Estimates, from a fitted model

For each compound: ML-estimated band gap [eV]; ML-estimated atomic volume [Å³]; ML-estimated thermal conductivity [W/m·K]
MnSb0.4Te1.6Zn: 1.4 28 1.98
NbAg3Te2S2: 1.7 28 0.78
CsTaSe2O7: 4.5 17.0 1.47
Ca2MnGe2S6O: 3.1 22 1.31
Cr0.96Ga0.04SbSe: 0.46 22 2.36
Cu7TaSe6 (space group #33): 1.4 19.2 1.10
Ba4Sb3S2.4O5.6Cl: 2.7 23 1.03
NbO0.8S0.2I3: 1.0 32 0.61
Sr2PN3: 3.4 14.5 3.56
LaBiFe2O4.2S1.8: 1.2 15.6 2.13
Rb9Bi13O24: 2.8 20 1.41
Ba6Ca4O23Si2Te3: 4.4 14.6 1.38
Zr0.8Ta0.2S3: 1.5 22 2.61
K1.7Cs0.3ZnSe2: 3.3 30 0.92
Cs2As2PbO7: 3.9 19.1 0.96
CsB3S10P2: 3.5 23 1.72
Rb7Ga3VIn9As16: 0.9 29 1.13
CsPtCl3: 2.4 30 0.84
Ga3Te3S: 1.4 29 1.33
Na0.5Li0.5TaO3: 4.3 11.4 2.96
Sc4Ge4AsNO17: 4.7 13.1 3.09
Al0.73In0.27CuSe0.07S1.93: 2.6 19.4 1.84
NbF4: 2.9 13.3 5.0
CuP2O4: 2.9 13.3 3.04
Eu2Fe8C2Br12O5: 2.3 23 1.37
K3PbI5: 2.9 43 0.430
SmTeBr (space group P4/nmm): 1.7 32 1.10
KLaGeSe4: 2.5 30 0.93
ZnBi3Al5O13: 3.3 12.1 2.70
Nd0.2La1.8Zr2O7: 5.0 14.2 1.70
La2P3H5O10: 7.4 11.9 2.57
Hg6K2O7: 2.3 17.7 1.65